A fitted model's guesses for possibly hypothetical materials (not first-principles results):

Task: estimate the ML-r2SCAN meta-GGA result for the HfPt₃–AlN(0001̄) interface.
Answer: γ_int 2.1 J/m²

Task: estimate the ML-HSE06 with spin–orbit coupling result for Al0.0625Ga0.9375As0.5625Sb0.4375/InAs0.625P0.375 on InP(001) (remark: this method failed a lab check).
Answer: conduction band discontinuity ΔEc (positive if higher in the second layer) -0.5 eV